baddeleyite-type ZrO2(111)/Cu3Au(111) interface
functional: ML-r2SCAN+rVV10
remark: this method failed a lab check
work of separation: 0.9 J/m2

4H-SiC(0001)/LaTe interface
functional: ML-r²SCAN
γ_int: 2.0 J/m2

LiInGaGeP (C2/c)
functional: ML-r2SCAN+rVV10
modulus of elasticity in shear: 40 GPa

β-Ga2O3(100)/NbAu2 interface
functional: ML-r2SCAN with HSE06 band edges
remark: this method failed a lab check
Schottky barrier Φn: 0.5 eV

(101)-oriented BaAgTeH surface (P4/nmm), from the bulk band edges
functional: ML-r2SCAN+rVV10
valence band maximum below the vacuum level: 4.1 eV

(110)-oriented Ba3SeS2 surface (Cc)
functional: ML-r²SCAN
specific surface energy: 0.5 J/m2

copper iodide (CuI) (F-43m), Sc at an interstitial site (Sc(i))
functional: an ML model of the study of a defect (r2SCAN, against HSE06's band edges)
remark: further charges may be stable
defect formation energy at mid-gap under the most favorable growth conditions: 3.8 eV

ZrBa5Fe6 (Pm)
functional: ML-r²SCAN
Drude plasma frequency: 1.4 eV

zinc polonide (ZnPo) (F-43m), (110)-oriented surface
functional: ML-r²SCAN
specific surface energy: 0.3 J/m2

Hf-Zn-Au compound HfZn3Au3 (R-3m), (10-11)-oriented surface
functional: ML-r²SCAN
specific surface energy: 1.1 J/m2

Pb10H11In3O3 (Cc)
functional: ML-r2SCAN+rVV10
heat of formation: -0.3 eV per atom

Hf2MgTi2MoIrW (P3m1)
functional: ML-PBEsol + spin-orbit coupling
electrical resistivity at 300 K: 54 μΩ·cm

cadmium bromide (CdBr2) (Pnma)
functional: ML-r2SCAN and r2SCAN+rVV10
static εr: 8

Ca2LuZn6FeCo4 (I4mm)
functional: ML-r²SCAN
Drude plasma frequency: 3.0 eV

a-(ZnO)0.604(In2O3)0.258(GeO2)0.138
functional: ML-r2SCAN+rVV10
remark: a learned potential made the glass
modulus of elasticity: 97 GPa

Na2CdSi2S6 (Cc)
functional: ML-r²SCAN
heat of formation: -1.0 eV per atom